Task: estimate the ML-r²SCAN result for SrCu2GeS4 (C2).
Answer: hole mass 0.76 m0

Task: estimate the ML-r²SCAN result for GeAs2Te4 (P63mc) (at 300 K).
Answer: κ_L (isotopically pure) 1.08 W/m·K

Q: What does ML-DD-RSH-CAM give for In-site Zn in InNbO4 (No. 1) (remark: further charges may be stable)?
A: The transition level ε(-/0) measured from the VBM is 1.80 eV.

Q: What does ML-r²SCAN give for amorphous Si58La28Ta14 oxide (remark: a learned potential made the glass)?
A: The estimated bandgap energy with band tails included is 4.26 eV.

Q: What does ML-r²SCAN give for a (001) slab of LiCaPO4 (No. 63) (from the bulk band edges)?
A: The VBM depth below vacuum is 6.47 eV.

Q: What does ML-r²SCAN give for TiMn2Nb5RhO18 (P1)?
A: The shear modulus is 68 GPa.

Task: estimate the ML-r²SCAN result for GaAs(001) contacted by PdAs2.
Answer: interfacial energy σ 1.02 J m⁻²

Q: What does ML-r²SCAN+D4 give for MgHgPoO4 (No. 147)?
A: The ε_s is 16.5.